Estimates for ideal, clean interfaces

Crystal & Functional & Work of separation [J/m²] \\
\hline
P-3m1 silver subfluoride (01-11)/Im-3m vanadium(110) stack & estimated r²SCAN+rVV10 & 3.54 \\